A fitted model's guesses for possibly hypothetical materials.

We ran ML-DFT-r2SCAN on Pt2Rh3Ge2 (P6_3/mmc) and found that its imaginary part of the interband dielectric function at 1 eV is 40.2.

We ran ML-DFT-r2SCAN on Zr3SrAl8 (R3m) and found that its imaginary part of the interband dielectric function at 1 eV is 32.8.

When ScTi5Ru6 (Immm) is calculated with ML-DFT-r2SCAN, the imaginary part of the interband dielectric function at 1 eV is 9.3.

When ZrTcSi (P-62m) is calculated with ML-DFT-r2SCAN, the imaginary part of the interband dielectric function at 1 eV is 17.4.

When Ba3LaScV3B28 (Fdd2) is calculated with ML-DFT-r2SCAN, the imaginary part of the interband dielectric function at 1 eV is 12.5.

When TiNbFe2MoIrRh6 (P31m) is calculated with ML-DFT-r2SCAN, the imaginary part of the interband dielectric function at 1 eV is 45.2.

We ran ML-DFT-r2SCAN on Sr3Au4Mn2 (C2/m) and found that its imaginary part of the interband dielectric function at 1 eV is 24.3.

When LaMgPd6 (P4/mmm) is calculated with ML-DFT-r2SCAN, the imaginary part of the interband dielectric function at 1 eV is 21.7.

We ran ML-DFT-r2SCAN on Hf4BN3 (Pca2_1) and found that its imaginary part of the interband dielectric function at 1 eV is 25.9.

When Sc2MnGe6Pt (R32) is calculated with ML-DFT-r2SCAN, the imaginary part of the interband dielectric function at 1 eV is 42.8.

We ran ML-DFT-r2SCAN on Tc5Ge3Si (P6_3/mcm) and found that its imaginary part of the interband dielectric function at 1 eV is 39.9.

We ran ML-DFT-r2SCAN on Ba2Ga3Co3Si2Mo4 (Pm) and found that its imaginary part of the interband dielectric function at 1 eV is 27.1.